Estimates from a network trained on simulations for real and hypothetical materials.

With ML-r2SCAN+rVV10, we obtain for Ba2Ca2CrTe2O12 [P-1] an average volume per atom of 14 Å³ per atom. Calculations on Ho2ScTaNb7B10 [P6_3/mmc] with ML-DFT (PBEsol) yield a Young's modulus of 358 GPa.